Machine-learned estimates follow: all values approximate what the named method would give, and none is a calculation or measurement. Some random noise has been added.

Next is Rh(111) deposited over F at 11.5 atoms per nm² on Ta-ended tungsten carbide-type TaN(0001) (remark: this method has passed no lab check, and failed one on pairs that react), where estimated r2SCAN+rVV10 puts the separation energy per unit area (after relaxation, impurity kept on the side that minimizes the energy) at 0.6 J/m².
For Pt on a host lattice site paired with the Mn_Ge substitutional defect at nearest-neighbour distance in Ge, we find the estimated HSE06 defect-pair binding energy (all species neutral, positive for attraction) to be 0.46 eV.
The estimated HSE06 functional places the binding energy (drop in energy from two distant neutral defects to one neutral pair) for cubic BN with Ta on the B sublattice sitting right next to a single B interstitial at 0.0 eV.
Using estimated r2SCAN, we find that the energy of segregation (dopant at the optimal interface site minus dopant in the semiconductor) for Ru at an interstitial site at the junction of TiAl (L10) and Si(111) (remark: an idealized interface) is -2.28 eV.
Here the segregation energy (best interface site versus semiconductor bulk, negative values favour pile-up) for an interstitial Zr atom at the interface of amorphous Al0.6Hf0.4O1.7 on SiGe(001) (remark: an idealized interface; a learned potential made the glass) is given by estimated r2SCAN as -4.1 eV.
The table lists the estimated HSE06 neutral-pair binding energy for the 1NN complex of Sb at a site normally held by O with one Zr atom in an interstitial position in orthorhombic Si2N2O as 4.8 eV.
For Ag(111) on rock salt-type TiN(001) with an amount of F equivalent to 0.79 ML where the two meet (remark: this method has passed no lab check, and failed one on pairs that react), we find the estimated r2SCAN+rVV10 relaxed separation work to be 1.4 J/m².
System: a single Zr interstitial and substitutional Si on the O site in adjacent positions in the bixbyite In2O3 lattice; functional: estimated HSE06; binding energy (cost of moving the two defects far apart, all species neutral): about 1.45 eV.
The estimated HSE06 prediction for the complex binding energy (sum of the two neutral formation energies minus that of the neutral pair) of the first-neighbour pair formed by substitutional Co on the Ge site and substitutional Ba on the Ge site in germanium is about 1.36 eV.
[estimated HSE06] The pair dissociation energy (energy needed to split the neutral pair into isolated neutral defects) for the first-neighbour pair formed by substitutional H on the O site and Ta at an interstitial site in ZnO (P63mc) is about 0.8 eV.
Turning to Al on a host lattice site where La (fcc) meets Ge(110) (remark: an idealized interface), the estimated r2SCAN interfacial dopant segregation energy amounts to about -0.9 eV.
